Estimates for ideal, clean interfaces

ScNi2(110) deposited on AlInAs2(112) [zincblende (110)] by ML-r2SCAN+rVV10 (remark: this method failed a lab check: work of separation) -> work of separation 2.68 J/m^2
I4/mcm Mo5Si3(110) on P4/nmm Ba2OTe(001) by ML-r2SCAN+rVV10 (remark: this method failed a lab check: work of separation) -> work of separation 0.82 J/m^2
Im-3m Nb(111) on Pm-3m NbRh3(111) by ML-r2SCAN+rVV10 -> work of separation 4.34 J/m^2
Im-3m Ta(100) on P63/mcm Hf5Ge3(10-10) by ML-r2SCAN+rVV10 -> work of separation 4.31 J/m^2
SrRuO3(010) deposited on ScPt(110) by ML-r2SCAN+rVV10 -> work of separation 4.28 J/m^2
Amm2 BaTiO3(100) on Pnma Sb2Se3(100) by ML-r2SCAN+rVV10 -> work of separation 0.51 J/m^2
NbTe4(111) deposited on SrPd5(0001) by ML-r2SCAN+rVV10 -> work of separation 2.25 J/m^2
Pm-3m Sc3InN(100) on P63cm GdInO3(10-10) by ML-r2SCAN+rVV10 (remark: this method failed a lab check: work of separation) -> work of separation 3.25 J/m^2